# Predictions of a model fitted to DFT for materials that may not exist (not simulated directly)

Al0.6La0.4Se1.5 deposited on ML WS2 by ML-r²SCAN with hybrid band edges (remark: a learned potential made the glass; this method failed a lab check) → band offset CBM(Al0.6La0.4Se1.5) − CBM(WS2) 1.7 eV
Al0.5Ta0.5O1.45N0.36 deposited on 4H-SiC by ML-r²SCAN with hybrid band edges (remark: a learned potential made the glass; this method failed a lab check) → band offset CBM(Al0.5Ta0.5O1.45N0.36) − CBM(4H-SiC) 0.1 eV
Ba2Ga2O5 deposited on GaN by ML-r²SCAN with hybrid band edges (remark: a learned potential made the glass; this method failed a lab check) → band offset CBM(Ba2Ga2O5) − CBM(GaN) 1.2 eV
amorphous Nb1O1.52N0.65 on GaN by ML-r²SCAN with hybrid band edges (remark: a learned potential made the glass; this method failed a lab check) → band offset CBM(Nb1O1.52N0.65) − CBM(GaN) 0.2 eV